Neural-network predictions for known or invented materials

According to ML-r2SCAN+rVV10, (TeO2)0.78(WO3)0.22 glass (remark: a learned potential made the glass) has a dens. of 5.89 g/cm³.
According to ML-r2SCAN+rVV10, a two-layer V3IrS8 slab (remark: this method failed a lab check) has a work of separation of 0.368 J/m².
According to ML-r2SCAN+U, AlVWO6 [P-31c, #163] has a predicted bandgap of 1.19 eV.
According to ML-r2SCANh, KBaNbMoO6 [I4122, #98] has an enthalpy of formation of -2.73 eV per atom.
According to ML-r2SCAN+rVV10, KTbCdTe3 [Cmcm, #63] (calculated at 300 K) has a lattice thermal conductivity κ_pure of isotopically pure material of 0.98 W/(m·K).
At the ML-r²SCAN level, a solid solution of palladium in gold at a temperature of 600 K shows a GB segregation free energy of -0.06 eV.
At the ML-HSE level, Ca2V2O7(010) [P-1, #2] (from the bulk band edges) shows a valence band maximum below the vacuum level of 8.42 eV.
At the ML-r2SCAN with HSE06 band edges level, Mg on Tb's site in Tb3CuSiSe7 [P63] (in the growth that favours it most) (remark: further charges may be stable) shows a defect formation enthalpy with the Fermi energy at midgap of 0.48 eV.
At the ML-r²SCAN level, a film of crystalline W3TaC4 on amorphous Al2O3, with 7 interfacial O atoms per nm² (remark: a learned potential made the glass) shows a rigid work of separation of 1.69 J/m².
According to ML-r2SCAN+rVV10, CsYCdBr6(0001) [P312, #149] has a valence band maximum below the vacuum level of 6.05 eV.
At the ML-r²SCAN level, Sr7Al6HfO18 [R-3, #148] shows a high-frequency relative permittivity of 3.02.
According to ML-r2SCAN+rVV10 with HSE06 band edges, Cd(0001) deposited on rock salt-structured LiCl(110) has a Schottky barrier Φ_n of 3.74 eV.
According to ML-r2SCAN+rVV10, ordered Rb1.5K0.5CaCl4 [Immm, #71] has an effective mass of holes of 5.0 m_0.
According to ML-r²SCAN, Rb3GaCuIr2 [Cm, #8] has a shear elastic modulus of 10.4 GPa.
According to ML-RPBE, Sr2Au3Sn(112) [Pmm2, #25] has a RPBE adsorption energy of H of 0.00 eV.
At the ML-r²SCAN level, La2AuHg3Ge4 [P-4m2, #115] shows a predicted bandgap of 0.00 eV.
According to ML-r2SCAN+rVV10 with HSE06 band edges, a substitutional Zr impurity at the Ni site (Zr_{Ni}) in lapieite (CuNiSbS3) (remark: further charges may be stable) has an ε(0/1+) − E_v of 1.06 eV.
At the ML-r2SCAN+U and HSE06 level, Lu2Zn5Bi3As2P3O25 [Fmm2, #42] shows a static ε_r of 18.0.
At the ML-r2SCAN+U level, Na3LiCoTeO6(001) [C2, #5] shows a specific surface energy of 0.84 J/m².
According to ML-r²SCAN, Sb2In4Na3(10-11) [P-3m1, #164] has a work function φ of 3.44 eV.
At the ML-r²SCAN level, TaNb2Au5 [Pbam, #55] shows an unscreened plasma frequency of 4.02 eV.
At the ML-r2SCAN+rVV10 level, orthorhombic AgCuS(001) covered by trigonal SnS2(0001) (remark: this method failed a lab check) shows a work of separation of 0.48 J/m².
At the ML-HSE level, PbBiOF3 [P4/nmm, #129] shows a predicted bandgap of 4.19 eV.
At the ML-r2SCAN+rVV10 level, ordered SnTe0.5S1.5(20-1) [C2, #5] shows a specific surface energy of 0.44 J/m².
At the ML-r2SCAN+rVV10 level, amorphous Al60Pt22Co18 oxide (remark: a learned potential made the glass) shows a formation energy relative to the pure elements of -2.57 eV per atom.
According to ML-HSE, CdGa2O4 [Fd-3m, #227] has an enthalpy of formation of -1.72 eV per atom.
At the ML-r²SCAN level, Zr3NbGa3GeRh2 [Cmcm] shows an unscreened plasma frequency of 2.81 eV.
At the ML-HSE level, Al14Ge17As18Se51 glass (at.%) (remark: a learned potential made the glass) shows a predicted E_gap (excl. tail states) of 2.23 eV.
According to ML-r²SCAN, Rb12Zn17GeTe24 [C2, #5] has a r2SCAN electronic dielectric constant of 5.87.
According to ML-r2SCAN+rVV10, 1L-GaS contacted by ZrN(100) has an unrelaxed W_sep of 1.45 J/m².
According to ML-r2SCAN+rVV10, (ZrO2)0.598(SiO2)0.315(La2O3)0.087 glass (remark: a learned potential made the glass) has a formation energy relative to the pure elements of -3.49 eV per atom.
According to ML-r2SCAN with HSE06's shift, amorphous Si53B37Ge6Fe4 oxide (remark: a learned potential made the glass; this method failed a lab check) has a predicted optical band gap E_g from the Tauc plot of 6.25 eV.